Machine-learning estimates, not calculations

1. 4H-SiC, nearest-neighbor pair of Ti on the Si site and C substituting for Si: ML-estimated HSE06 association energy for C_Si(0) + Ti_Si(-1) → C_Si–Ti_Si(-1) 0.26 eV
2. quartz-type GeO2, nearest-neighbor pair of Zn substituting for Ge and N replacing an O atom: surrogate HSE06 binding energy (attraction positive) for N_O(0) + Zn_Ge(-2) → N_O–Zn_Ge(-2) 0.12 eV
3. monoclinic HfO2 (P21/c), extra, interstitial N atom beside Sn at a Hf site: ML-estimated HSE06 binding energy for Sn_Hf(0) + N_i(+2) → Sn_Hf–N_i(+2) 0.3 eV
4. wurtzite AlN, As at an Al site next to a La_Al substitution: ML-HSE06 pair binding energy for a Fermi level at the conduction band's bottom 0.71 eV
5. wurtzite GaN (P63mc), interstitial Fe next to interstitial Ni: ML-estimated HSE06 reaction energy gain for Fe_i(+1) + Ni_i(0) → Fe_i–Ni_i(+1) 0.39 eV
6. α-Al2O3, complex of substitutional As on the O site and Si on the O sublattice at nearest-neighbour separation: ML-HSE06 association energy for As_O(-1) + Si_O(-2) → As_O–Si_O(-3) 0.31 eV
7. Hf0.5Zr0.5O2 in hafnia's polar orthorhombic form, with Hf and Zr in alternate (001) planes, one Fe atom in place of a host Hf atom as a nearest neighbour of C substituting for O: surrogate HSE06 binding energy (positive if they attract) (C_O(+6) + Fe_Hf(0) → C_O–Fe_Hf(+6)) 1.28 eV
8. α-quartz SiO2, complex of Lu occupying one Si site and a single Zn atom replacing Si at nearest-neighbour separation: ML-predicted HSE06 binding energy of the complex formed via Lu_Si(+1) + Zn_Si(0) → Lu_Si–Zn_Si(+1) 2.19 eV
9. h-BN (P63/mmc), Ti on B's site next to interstitial Li: ML-HSE06 fixed-charge binding energy (q = +2) -0.4 eV
10. m-ZrO2, nearest-neighbor pair of interstitial nitrogen and germanium in place of one zirconium atom: ML-predicted HSE06 binding energy (positive if they attract) (Ge_Zr(0) + N_i(+2) → Ge_Zr–N_i(+2)) 0.99 eV
11. C (Fd-3m), nearest-neighbor pair of substitutional silicon on the carbon sublattice and fluorine replacing a carbon atom: ML-predicted HSE06 fixed-charge binding energy (q = +2) 1.92 eV
12. bixbyite In2O3 (Ia-3), complex of Sn substituting for In and an extra, interstitial Cu atom: estimated HSE06 complex binding energy with E_F at the conduction band's bottom -0.3 eV